PuLaBr₄ [C2/c]; ML-DFT-HSE06; predicted energy band gap: 0.5 eV
rutile-structured ZnF₂(110) covered by Tl(0001); ML-r2SCAN+rVV10 (remark: this method failed a lab check); work of interfacial separation per unit area: 0.5 J m⁻²